According to ML-HSE06 hybrid DFT, CaAgSF [P4/nmm] has a real part of the refractive index of 2.16.

According to ML-r2SCAN meta-GGA, BaGe6O8 [Imm2] (at 300 K) has a median group speed of heat-conducting phonon modes of 2.30 km s⁻¹.

According to ML-r2SCAN meta-GGA, Cs5TlO4 [Pm] has a r2SCAN band gap without spin-orbit coupling of 2.13 eV.

According to ML-r2SCAN+rVV10, W(110)/ruthenium diboride-type RuB2(210) (remark: this method failed a lab check) has a Young contact angle θY of 78 °.